Estimates, from a fitted model

For each compound: ML-estimated energy gap [electronvolts]; ML-estimated thermal conductivity [W/(m K)]; ML-estimated linear thermal expansion coefficient [10⁻⁶ K⁻¹]; ML-estimated formation energy [eV/atom]; ML-estimated T_m [K]
Cs2Sb8Se3 | 1.1 0.70 24.1 -0.39 770
Sn0.97TePb0.03 | 0.19 2.9 19.2 -0.31 1100
Cd2H9C6N12I | 4.1 1.4 24.5 0.01 570
Cu(AuS)2 (#141) | 1.1 1.2 10.8 -0.11 980
Na0.71V0.02Co0.98O2 | 1.2 6.1 15.1 -1.5 1400
RbFe2Mo2O10H3 | 2.1 1.6 15.8 -1.7 950
Cs3Nb2AsS11 | 2.0 0.77 27.6 -0.9 940
KZn2B3Se7 | 2.8 1.8 15.8 -0.57 920
Nd2P2Cl2O7 | 6.8 2.2 13.5 -3.1 1400
Cd0.99Mn0.01Cl2 | 5.9 1.9 23.9 -1.4 870
EuCd2N2 | 1.1 6.6 11.5 -0.42 1400
KZnAgGeSe4 | 1.9 0.50 17.5 -0.67 940
Ca2As2S3O2 | 2.7 1.5 16.0 -1.6 1000
Li2Mo2WO10 | 3.4 2.3 17.7 -2.1 1000
Li2CdSn0.1Ge0.9Se4 | 2.1 2.0 10.3 -0.9 1000
Na0.1Li0.9GaO2 | 5.4 9 12.5 -2.3 1700
RbSbS6 | 2.2 0.9 26.5 -0.48 700
AgZn3AlSe5 | 2.5 1.1 8.0 -0.8 1400
K2Re0.06Pt0.94Br6 | 1.8 0.66 40.0 -1.1 750
GdZn3P3 | 0.71 3.4 10.4 -0.75 1500
Sn0.66Sr0.34Se | 1.1 0.8 18.1 -1.0 1200
Cs3Bi0.93Au1.07Br9 | 1.7 0.25 37.1 -1.2 760
Ag6Ge2S7 | 2.0 0.32 9.6 -0.29 1000
Hf0.7Ti0.3S3 | 1.6 3.0 11.6 -1.4 1400